Calculated results with some random noise added

Q: What does approximate r2SCAN give for the 0 state of diffusing Ar interstitials in Si3N4 (β-phase)?
A: The migration energy (along [0 0 1]) is 0.08 eV.